interface between Cd (0001) and Si-terminated V3Si (111) / ML-r2SCAN+rVV10 (remark: this method failed a lab check) / interfacial work of separation 2.06 J m-2